ML estimates for known or invented materials (not first-principles results)

Calculations on Cd<sub>4</sub>TeSe<sub>2</sub>S (No. 121) with ML-GW (G0W0 from r2SCAN) yield an estimated smallest same-k valence-to-conduction gap with SOC of 1.65 eV.

With ML-r2SCAN with HSE06 band edges, we obtain for HfW<sub>2</sub>/zinc sulfide (001) (remark: this method failed a lab check) a hole injection barrier of 2.33 eV.

Calculations on CaPt<sub>2</sub>Ga<sub>5</sub> (No. 71) with ML-r²SCAN yield a ratio of bulk to shear moduli (K/G) of 2.48.

With ML-r²SCAN, we obtain for Ti<sub>5</sub>Rh<sub>4</sub>Si<sub>4</sub> (No. 87) a spectral reflectance R(λ) at 550 nm of 54.2 %.

With ML-r²SCAN, we obtain for Al<sub>7</sub>VFe<sub>4</sub>Rh<sub>4</sub> (No. 1) a total DOS at the Fermi energy of 0.338 per eV per atom.

With ML-r²SCAN, we obtain for Sr<sub>3</sub>Rh<sub>3</sub>Sn (No. 63) a ρ·λ of 28.4 ×10⁻¹⁶ Ω m².

Calculations on HfNbIr<sub>6</sub> (No. 58) with ML-r²SCAN yield a stiffness matrix element C<sub>44</sub> of 214.8 GPa.

With ML-r2SCAN+rVV10 shifted to the HSE06 gap, we obtain for C<sub>10</sub>H<sub>14</sub>Sr<sub>2</sub>O<sub>6</sub>S<sub>2</sub> (No. 14) a V<sub>d</sub> of 38.0.

Calculations on a-Zr<sub>0.76</sub>La<sub>0.24</sub>O<sub>1.391</sub>N<sub>0.326</sub> with ML-r2SCAN+rVV10 (remark: a learned potential made the glass) yield a cation coordination number (mean) of 6.31.

Calculations on TaV<sub>4</sub>B<sub>6</sub> (No. 65) with ML-r²SCAN yield an interband contribution to ε<sub>2</sub> at 0.75 eV of 49.0.

With ML-r2SCAN+U, we obtain for Y3GaO6 (Cmc21) (at 300 K) a lattice thermal diffusivity of 2.36 mm²/s.

Calculations on (H<sub>3</sub>O)K(HSO<sub>4</sub>)<sub>2</sub> (No. 14) with ML-r2SCAN shifted to the HSE06 gap yield a birefringence in the long-wavelength limit of 0.039.

Calculations on Tb<sub>7</sub>Ti<sub>2</sub>CrGa<sub>12</sub>Rh<sub>7</sub> (No. 38) with ML-r²SCAN yield a T<sub>D</sub> of 303 K.

Calculations on tetragonal Na2IrCl2F4 (I4/mmm, No. 139) with ML-r2SCAN+rVV10 yield an effective hole mass parallel to the ab plane of 4.5 m_e.

Calculations on Ag3MgY (Cmcm) with ML-r²SCAN yield a stiffness matrix element C<sub>13</sub> of 56 GPa.

With ML-r²SCAN, we obtain for BaN<sub>2</sub>Pd<sub>2</sub> (No. 164) a spectral reflectance R(λ) at 550 nm of 34.8 %.